# ML estimates for possibly hypothetical materials (not first-principles results)

We ran ML-HSE06 on a Bi-site vacancy in La3Au3Bi4 in I-43d, #220 (remark: further charges may be stable) and found that its trap level E_t − E_v (+/0) is 0.6 eV.
We ran ML-r²SCAN+rVV10 with HSE06 band edges on P-3m1 Pr2O2S(0001) grown on F-43m GaAs(111)B (remark: 4f levels left out) and found that its ΔE_v (Pr2O2S relative to GaAs) is -1.5 eV.
We ran ML-r²SCAN on (Ba,Po)O_x-inserted amorphous SiO2/HfO2 (inserted cations: 75% Ba, 25% Po) (remark: a learned potential made the glass; this method failed a lab check; the HfO2 is largely crystalline) and found that its ΔVt is -1.34 V.
When a neutral Se-site vacancy in Na8BeGeW9Se16 in P21, #4 (Se-rich regime) is calculated with ML-r²SCANh, the formation energy is 3.3 eV.
When ScAgGe in F-43m, #216 (300 K) is calculated with ML-r²SCAN, the isotopically pure lattice thermal conductivity is 9 W m⁻¹ K⁻¹.
When Pm-3m BaSnO3(110) grown on R-3m RbTmS2(0001) is calculated with ML-r²SCAN+rVV10 (remark: this method failed a lab check), the interfacial work of separation is 0.5 J/m2.
When the interface of Zn0.4375Cd0.5Mg0.0625S0.125Te0.875 with InAs0.125P0.3125Sb0.5625, strained to GaSb (110) is calculated with ML-HSE06 with spin–orbit coupling (remark: this method failed a lab check), the ΔE_v (Zn0.4375Cd0.5Mg0.0625S0.125Te0.875 relative to InAs0.125P0.3125Sb0.5625) is -0.6 eV.
We ran ML-HSE06 on a Na-site vacancy in NaScP2S6 in Fdd2, #43 (remark: further charges may be stable) and found that its acceptor ionization energy (0/−) is 0.6 eV.
We ran ML-r²SCAN+U on TlCoF4 in Cmce, #64 and found that its m_e* is 16 m_0.
When Ba5C12S12F8 in P-3, #147 is calculated with ML-HSE06, the estimated band gap E_g is 3.4 eV.
We ran ML-r²SCAN on Ta2Ga3Ge in Amm2, #38 and found that its shear modulus is 99 GPa.
When an Y-site vacancy in Y4Te2SeS4 in Pmm2, #25 (growth conditions giving the lowest defect formation energy) is calculated with ML-r²SCAN+rVV10 with HSE06 band edges (remark: further charges may be stable), the formation energy for E_F in the middle of the band gap is 1.8 eV.